Compound & Symmetry & Method & Universal anisotropy index \\
\hline
Th3MnPd2 & Pmmm, No. 47 & ML-DFT-r2SCAN & 0.64 \\